| Crystal | Space group | System | Theory | Remark | Result |
|---|---|---|---|---|---|
| SrYbCrMoO7 | P-1 | Mo-site vacancy (V_Mo), growth conditions giving the lowest defect formation energy | ML-r2SCAN with HSE06 band edges | further charges may be stable | defect formation energy of the +1 charge state for EF at the valence band edge 5.00 eV |
| LaRh2Al5 | Immm | - | ML-r2SCAN | - | shear wave velocity 2.90 km s⁻¹ |